Estimates from a network trained on simulations for possibly hypothetical materials (not calculations):

Ca2Ru2Li2P (P-31m); ML-r²SCAN; shear elastic modulus 25 GPa
Sr₅CN₂ (P1); ML-r2SCAN+rVV10; estimated energy gap 0.0 eV
VScO2 (R-3m); ML-r²SCAN (remark: without LO-TO splitting); ω_max(Γ) 546 cm-1
NdMg₃V₄O₁₂ (P1); ML-r²SCAN; incompressibility 198 GPa
Tl₃Bi₂I₉ (P6₃/mmc); ML-r2SCAN+rVV10; electron effective mass m* 0.5 m₀
In0.3125Ga0.6875Sb/In0.25Al0.75As0.25Sb0.75 on InP(001); ML-HSE06 with spin–orbit coupling (remark: this method failed a lab check); CBM of In₀.₂₅Al₀.₇₅As₀.₂₅Sb₀.₇₅ relative to In₀.₃₁₂₅Ga₀.₆₈₇₅Sb 0.2 eV
amorphous As₀.₄₅Te₀.₁Se₀.₄₅; ML-r2SCAN+D3 (remark: a learned potential made the glass); estimated Eg (without band tails) 1.5 eV
LaSi₂Ge₂ (P3̄m1), Si–Ge exchange defect, charge: 0; ML-r²SCAN; ΔE for site exchange of a nearby atom pair 0.0 eV